Formula; Symmetry; Case; Method; Remark; Result
Sr₆La₂Zn₆In₇Pd₂; C2/m; -; ML-r2SCAN; -; shear modulus 23 GPa
Al₂CO; Aea2; 300 K; ML-r2SCAN; -; isotopically pure lattice thermal conductivity 33 W/(m K)
Ba2Sr4Zn3Mo3N12; Pmmn; -; ML-HSE06; -; predicted band gap 2.6 eV
Ca₃Ga₈Ni₃Ru; P6̄2m; -; ML-r2SCAN; -; predicted band gap 0.0 eV
ZrNi₃ deposited on 4H-SiC(0001̄); -; -; ML-r2SCAN with HSE06 band edges; this method failed a lab check; electron barrier 1.3 eV
interface between crystalline NbRu and a-HfO₂, with 2 interfacial O atoms per nm²; -; -; ML-r2SCAN; "a learned potential made the glass; this method failed a lab check"; effective work function 4.2 eV
SmCo₂B₂; I4/mmm; -; ML-r2SCAN; -; resistivity at 300 K 15 μΩ cm
Ga₁₉Zr₁₂Se₆₉ glass; -; -; ML-r2SCAN; a learned potential made the glass; static dielectric constant 14
(001)-oriented Ca₄Zn₂AsP surface; C2/m; -; ML-r2SCAN; -; work function 2.7 eV
Y₄Sb₃S; Cmmm; -; ML-r2SCAN; -; resistivity at 300 K 25 μΩ cm
Ni(111)–CaWO₄(112) (scheelite type) interface; -; -; ML-r2SCAN+rVV10 with HSE06 band edges; -; electron barrier 1.4 eV
bcc Cr; -; dilute-limit Al incorporation; ML-r2SCAN; -; heat of solution from its element -0.4 eV
Y2Co7B3; P6/mmm; (10-10) surface; ML-r2SCAN; -; work function 3.8 eV
amorphous Si66Ta19Al15 oxynitride with 17% N; -; -; ML-r2SCAN; a learned potential made the glass; formation energy -2.5 eV/atom
Y₄Rh₁₅In; P4/mmm; -; ML-r2SCAN; -; plasma frequency 4.1 eV
Sc₅Ge₃; Fmm2; migration of the Sc vacancy, path: the easiest; ML-r2SCAN on a learned potential's paths; -; migration barrier 1.0 eV
Si₁₀As₄Te₄₇S₃₉ glass; -; -; ML-r2SCAN+rVV10; a learned potential made the glass; density 4.1 g/cm³
Cd(0001) contact to MoSSe monolayer (S side down); -; -; ML-r2SCAN+rVV10 with HSE06 band edges; this method failed a lab check; electron barrier 0.2 eV
MgTiGa₂B₃; R3m; -; ML-r2SCAN; -; plasma frequency 4.8 eV
MgZr3C2N2; R-3m; neutral N vacancy, N-rich; ML-r2SCAN; -; defect formation energy 3.3 eV
Ti₂CTe; R3m; -; ML-r2SCAN; -; plasma frequency 2.6 eV
(023)-oriented Hf₃C₃N₈ surface; Cmcm; -; ML-r2SCAN; -; surface energy 0.8 J/m²
Na₂FeP₄O₁₂; Pc; -; ML-r2SCAN+U; -; predicted band gap 3.7 eV
Ta₅As₄ deposited on Si(111), with interfacial P; -; -; ML-r2SCAN with HSE06 band edges; this method failed a lab check; electron barrier 0.4 eV
MgScGaO₄; P2/m; -; ML-r2SCAN; -; predicted band gap 3.9 eV
LiB₂F₇; C2/m; -; ML-r2SCAN; -; energy of formation -3.1 eV per atom
BiMo on amorphous ZrO2; -; -; ML-r2SCAN; a learned potential made the glass; unrelaxed work of separation 0.2 J/m²
BiSiSbO6; P-31c; -; ML-HSE06; -; electronic permittivity 4.2
AlMo5; Cmmm; (131) surface; ML-r2SCAN; -; adsorption energy of F by r2SCAN -1.7 eV
HoPt₄; Cmmm; -; ML-r2SCAN; -; energy of formation -0.9 eV per atom
Ti₃Zn₆BSeN₃; C2/m; migration of the Zn vacancy, path: the easiest; ML-r2SCAN on a learned potential's paths; -; migration barrier 0.5 eV
YRh3As; I4mm; neutral Rh vacancy, Rh-rich; ML-r2SCAN; -; defect formation energy 0.7 eV